Estimates from a network trained on simulations for known or invented materials (not simulated directly)

ML-r²SCAN gives C3Cs2O9Sr2 (space group #199) a hole effective mass mp* of 14.1 m_e.